Approximate values from a learned model for possibly hypothetical materials

1. MgS [F-43m], interstitial Mg, in the growth that favours it most: ML-r²SCAN with HSE06 band edges (remark: further charges may be stable) defect formation enthalpy with the Fermi energy at midgap 0.31 eV
2. strontium tungstate [#88], interstitial H: an ML model of the study of a defect (r²SCAN, against HSE06's band edges) (remark: further charges may be stable) defect formation enthalpy at mid-gap EF under the growth conditions most favourable to the defect 1.16 eV
3. F5 Mg1 Sc1 [#20], Sc self-interstitial, at the defect's most favorable μ limit: ML-r²SCAN with HSE06 band edges (remark: further charges may be stable) defect formation enthalpy with the Fermi energy at midgap -2.72 eV
4. Ag1 In1 Mg2 S4 [#121], Mg on the Ag site, at the defect's most favorable μ limit: ML-r²SCAN with HSE06 band edges (remark: further charges may be stable) defect formation enthalpy with the Fermi energy at midgap 0.05 eV
5. Hf1 O1 Te1 [#198], Te on the O site, at the defect's most favorable μ limit: ML-r²SCAN with HSE06 band edges (remark: further charges may be stable) defect formation enthalpy with the Fermi energy at midgap 3.32 eV
6. Ac1 Ba1 Fe2 O5 [#123], interstitial H: an ML model of the study of a defect (r²SCAN, against HSE06's band edges, with one trapped carrier's self-interaction removed) (remark: further charges may be stable) defect formation enthalpy at mid-gap EF under the growth conditions most favourable to the defect 1.08 eV
7. C1 Ga2 Ge2 S7 Sc2 [#2], F dopant on a S site, at the defect's most favorable μ limit: ML-r²SCAN with HSE06 band edges (remark: further charges may be stable) defect formation enthalpy with the Fermi energy at midgap 1.02 eV
8. Bi2W2O9 [Pbcn], interstitial H, in the growth that favours it most: ML-r²SCAN with HSE06 band edges (remark: further charges may be stable) defect formation enthalpy with the Fermi energy at midgap -0.30 eV
9. K2 O8 S2 Sn1 [#166], N dopant on an O site, at the defect's most favorable μ limit: ML-r²SCAN with HSE06 band edges (remark: further charges may be stable) defect formation enthalpy with the Fermi energy at midgap 2.45 eV
10. Ag2 Ba1 Se4 Si1 [#152], interstitial Co: an ML model of the study of a defect (r²SCAN+rVV10, against HSE06's band edges) (remark: further charges may be stable) defect formation enthalpy at mid-gap EF under the growth conditions most favourable to the defect 1.96 eV
11. CsAgCdS2 [Cccm], Cl on S's site, in the growth that favours it most: ML-r²SCAN+rVV10 with HSE06 band edges (remark: further charges may be stable) defect formation enthalpy with the Fermi energy at midgap 1.29 eV
12. chalcopyrite GaAlN2, C dopant on an Al site, at the defect's most favorable μ limit: ML-r²SCAN with HSE06 band edges (remark: further charges may be stable) defect formation enthalpy with the Fermi energy at midgap 4.62 eV
13. I6 O18 Pd1 Rb2 [#148], interstitial H: an ML model of the study of a defect (r²SCAN, against HSE06's band edges) (remark: further charges may be stable) defect formation enthalpy at mid-gap EF under the growth conditions most favourable to the defect 0.41 eV
14. Cd1 Se4 Zn3 [#115], In dopant on a Cd site, at the defect's most favorable μ limit: ML-r²SCAN+rVV10 with HSE06 band edges (remark: further charges may be stable) defect formation enthalpy with the Fermi energy at midgap -0.18 eV
15. C8H4N2O2 [P21/c], N vacancy, in the growth that favours it most: ML-r²SCAN with HSE06 band edges (remark: further charges may be stable) defect formation enthalpy with the Fermi energy at midgap 1.62 eV
16. Ba1 F2 Na2 Sr1 Te2 [#99], Ba on the Sr site, at the defect's most favorable μ limit: ML-r²SCAN with HSE06 band edges (remark: further charges may be stable) defect formation enthalpy with the Fermi energy at midgap 0.01 eV
17. Cu2 Mg1 Pb1 S4 [#121], Cu on the Mg site, at the defect's most favorable μ limit: ML-r²SCAN with HSE06 band edges (remark: further charges may be stable) defect formation enthalpy with the Fermi energy at midgap 0.22 eV
18. alpha-calcium fluoride, interstitial Cl: an ML model of the study of a defect (r²SCAN, against HSE06's band edges) (remark: further charges may be stable) defect formation enthalpy at mid-gap EF under the growth conditions most favourable to the defect 3.69 eV
19. strontium magnesium fluoride [#88], missing F atom, at the defect's most favorable μ limit: ML-r²SCAN with HSE06 band edges (remark: further charges may be stable) defect formation enthalpy with the Fermi energy at midgap -1.61 eV
20. Ge [Fd-3m], B on Ge's site, in the growth that favours it most: ML-r²SCAN with HSE06 band edges (remark: further charges may be stable) defect formation enthalpy with the Fermi energy at midgap 0.87 eV
21. barium monoxide [#194], interstitial H: an ML model of the study of a defect (r²SCAN, against HSE06's band edges) (remark: further charges may be stable) defect formation enthalpy at mid-gap EF under the growth conditions most favourable to the defect 0.68 eV
22. Ca3 N4 W1 [#31], O dopant on a N site, at the defect's most favorable μ limit: ML-r²SCAN with HSE06 band edges (remark: further charges may be stable) defect formation enthalpy with the Fermi energy at midgap 0.66 eV
23. chromium(II) orthosilicate [#62], Al dopant on a Si site, at the defect's most favorable μ limit: ML-r²SCAN with HSE06 band edges (remark: further charges may be stable) defect formation enthalpy with the Fermi energy at midgap 0.02 eV
24. Mg1 Mn2 Se3 [#44], missing Mn atom, at the defect's most favorable μ limit: ML-r²SCAN+rVV10 with HSE06 band edges (remark: further charges may be stable) defect formation enthalpy with the Fermi energy at midgap 1.12 eV